Predictions of a model fitted to DFT for known or invented materials (not calculations):

[ML-DFT-r2SCAN] CoRh5Ir4 [P4/mmm]: maximum spin moment within an atomic sphere = 2.20 μ_B
[ML-DFT-r2SCAN] Co₂Zn₂Sn [P-3m1, #164]: maximum spin moment within an atomic sphere = 1.26 μ_B
[ML-r2SCAN+rVV10] VWBi [I4/mmm, #139]: maximum spin moment within an atomic sphere = 0.58 μ_B
[ML-r2SCAN+U] V₆Zn₁₀P₄O₃₅ [P1, #1]: maximum spin moment within an atomic sphere = 0.89 μ_B
[ML-r2SCAN+U] Sr₂Cr₂O₅N [P4/mmm, #123]: maximum spin moment within an atomic sphere = 1.68 μ_B
[ML-r2SCAN+U] BaMnF₄ [Cmc2₁, #36]: maximum spin moment within an atomic sphere = 4.21 μ_B
[ML-DFT-r2SCAN] Rh₂NpC [R3m, #160]: maximum spin moment within an atomic sphere = 3.16 μ_B
[ML-r2SCAN+U] Cu₃Ca(OH)₆Cl₂ [R-3m, #166]: maximum spin moment within an atomic sphere = 0.70 μ_B
[ML-DFT-r2SCAN] Ca₂CuRuO₆ [Cm, #8]: maximum spin moment within an atomic sphere = 1.17 μ_B
[ML-DFT-r2SCAN] BaNiCuSb2 [I-4m2]: maximum spin moment within an atomic sphere = 0.53 μ_B
[ML-r2SCAN+U] Bi2Fe2Ga2O9 [Pbam]: maximum spin moment within an atomic sphere = 3.93 μ_B
[ML-DFT-r2SCAN] MgLaCrS₄ [Imma, #74]: maximum spin moment within an atomic sphere = 2.80 μ_B
[ML-r2SCAN+U] CsSr₂V₃Ga₄O₁₈ [P-1, #2]: maximum spin moment within an atomic sphere = 0.78 μ_B
[ML-DFT-r2SCAN] V₁₂OAl₃ [Pmmm, #47]: maximum spin moment within an atomic sphere = 0.95 μ_B
[ML-DFT-r2SCAN] Mn2ZnMg [P4/mmm]: maximum spin moment within an atomic sphere = 3.83 μ_B
[ML-DFT-r2SCAN] V₂CrS₆ [C222, #21]: maximum spin moment within an atomic sphere = 2.33 μ_B
[ML-r2SCAN+U] Na2CaFeF7 [Cmcm]: maximum spin moment within an atomic sphere = 4.07 μ_B
[ML-DFT-r2SCAN] NbFeGe2 [P4/nmm]: maximum spin moment within an atomic sphere = 2.58 μ_B
[ML-DFT-r2SCAN] V₁₂LaSn₃ [Pmmm, #47]: maximum spin moment within an atomic sphere = 1.49 μ_B
[ML-DFT-r2SCAN] EuZnAsI [P4/nmm]: maximum spin moment within an atomic sphere = 6.91 μ_B
[ML-r2SCAN+rVV10] CuAlRh₄S₈ [F-43m, #216]: maximum spin moment within an atomic sphere = 0.50 μ_B
[ML-r2SCAN+rVV10] NpTa₂MnTe₄S₄ [Pmm2, #25]: maximum spin moment within an atomic sphere = 3.48 μ_B
[ML-r2SCAN+rVV10] Ce2H2I3Br [P3m1]: maximum spin moment within an atomic sphere = 0.98 μ_B
[ML-r2SCAN+U] LaCrSeO₆ [P-31c, #163]: maximum spin moment within an atomic sphere = 2.41 μ_B